Values estimated by a neural network for possibly hypothetical materials (not simulated directly)

Zn3Au on amorphous HfO2 with 4.5 O/nm² between them / ML-r²SCAN (remark: a learned potential made the glass; this method failed a lab check) / effective work function 4.56 eV
Hf2Si on 3C-SiC(001) / ML-r2SCAN with HSE06 band edges (remark: this method failed a lab check) / electron barrier 0.43 eV
Mg8FeGa8Al7O32 (C2, #5), (001) surface / ML-r²SCAN / ionization energy 5.63 eV
C3H5LiO4 (P21/c) / ML-r2SCAN+rVV10 / estimated band gap 5.47 eV
NiTe2–monolayer ZrS3 interface / ML-r2SCAN+rVV10 with HSE06 band edges (remark: this method failed a lab check) / electron barrier 0.19 eV
Sr2Al2GeO7 (P21) / ML-r²SCAN / mean lattice thermal conductivity with one isotope of each element at 300 K by the Boltzmann equation in r2SCAN 3.7 W/(m K)
a-SiO2/a-HfO2 interface with Gd–La oxide interlayer (cation ratio 50:50) / ML-r²SCAN (remark: a learned potential made the glass; this method failed a lab check; the HfO2 is largely crystalline) / threshold shift -0.561 V
a-Ge0.22Te0.7Se0.08 / ML-r2SCAN+D3 (remark: a learned potential made the glass) / formation energy 0.05 eV/atom
SrMg3Ni4(MoO4)8 (C2, #5), (100) surface / ML-r²SCAN / surface energy 0.62 J/m²
Cd2SeTe (001) contacted by PdTe / ML-r2SCAN with HSE06 band edges (remark: this method failed a lab check) / electron barrier 0.41 eV
ScCuB (Cmcm, #63) / ML-r²SCAN / shear modulus 88 GPa
Co4Ir (I4/m), (110) surface / ML-r²SCAN / surface energy 2.65 J/m²